Estimates for ideal, clean interfaces

Formula; Method; Remark; Interfacial work of separation [J/m^2]
tetragonal Ta₂Ni(211)/rhombohedral CdCl₂(0001) interface; ML-predicted r²SCAN+rVV10; this method failed a lab check: work of separation; 1.05
Sr(001) on PtSi(011) (MnP structure); ML-predicted r²SCAN+rVV10; this method has passed no lab check, and failed one on pairs that react; 2.19
orthorhombic Cu₃Ge(001)/hexagonal TaB₂(101̄1) interface; ML-predicted r²SCAN+rVV10; -; 2.59
trigonal Ta₂C(101̄0)/MAX-phase Ti₂GaN(0001) interface; ML-predicted r²SCAN+rVV10; -; 5.94
R-3m RbLuSe2(0001) on Cmc21 Cs2Se3(110); ML-predicted r²SCAN+rVV10; -; 0.42
cubic TiC(100)/rhombohedral SbI₃(0001) interface; ML-predicted r²SCAN+rVV10; this method failed a lab check: work of separation; 0.4
AlB2-type YSi₂(101̄0)/orthorhombic ZnSb(001) interface; ML-predicted r²SCAN+rVV10; this method failed a lab check: work of separation; 0.86
CsCl-type PrCd(100)/fluorite-type NiSi₂(110) interface; ML-predicted r²SCAN+rVV10; -; 2.71
I-4 Zr3Te(101) on Cmce CoGe2(110); ML-predicted r²SCAN+rVV10; -; 3.3
hexagonal SrAg₅(101̄0)/bcc Li(110) interface; ML-predicted r²SCAN+rVV10; -; 1.62
tetragonal Ta₃B₂(100)/hexagonal Zn(101̄0) interface; ML-predicted r²SCAN+rVV10; -; 3.24
Fm-3m K2Pt(110) on C2/c BiO2(100); ML-predicted r²SCAN+rVV10; -; 1.44
tetragonal Ta₂B(211)/cubic GaSb(110) interface; ML-predicted r²SCAN+rVV10; this method failed a lab check: work of separation; 2.23
R-3m NaN3(01-12) on C2/m Zn2V2O7(021); ML-predicted r²SCAN+rVV10; -; 0.29
C15 MgCu₂(100)/tetragonal Nb₄N₅(001) interface; ML-predicted r²SCAN+rVV10; -; 2.21
orthorhombic Pt₃Ge₂(100)/orthorhombic AgCuS(001) interface; ML-predicted r²SCAN+rVV10; this method failed a lab check: work of separation; 2.13